Surrogate-model predictions

With ML-estimated r2SCAN+rVV10, we obtain for rhombohedral RbLuSe2(11-20) deposited on rhombohedral RbHoS2(11-20) an interfacial work of separation of 0.54 J/m^2.